compound  symmetry  functional  universal anisotropy
Ag3Au2Zn2  Cmmm  ML-r2SCAN  2.36
RhTa₅  Cmmm, No. 65  ML-r2SCAN  0.118
W₅Y₃₆SeO₇₂  P1̄, No. 2  ML-r2SCAN  0.206
CoFeZn₂  F4̄3m, No. 216  ML-r2SCAN  7.0
Ra2Mg7F18  P-1  ML-r2SCAN  0.222
Y₅AsS₄  Immm, No. 71  ML-r2SCAN  1.75
Zr7TiSiGe7  Cmmm  ML-r2SCAN  0.31
HfGe₂  C2/m, No. 12  ML-r2SCAN  0.45
CsMn₅Te₈  F4̄3m, No. 216  ML-r2SCAN  0.75
C5H8Ge6O  Cmcm  ML-r2SCAN+rVV10  2.72
As₃Si₁₃  P1, No. 1  ML-r2SCAN  0.31
Ce2SiSbAs5Se5  P1  ML-r2SCAN+rVV10  1.25
TiGe₂Mo₆  C2/m, No. 12  ML-r2SCAN  0.266
La₂Se₂O  Cmc2₁, No. 36  ML-r2SCAN+rVV10  0.71
InCoTi₄  P4/mmm, No. 123  ML-r2SCAN  0.80
Mg9Al5Ag6Sn10  P-31m  ML-r2SCAN  1.54